* film of AlAsO4(0001) on Zn2V2O7(111): ML-r2SCAN+rVV10 with HSE06 band edges Ev(AlAsO4) - Ev(Zn2V2O7) -0.80 eV
* film of AgScO2(0001) on Si(100), fit 3: ML-r2SCAN+rVV10 with HSE06 band edges Ev(AgScO2) - Ev(Si) -1.10 eV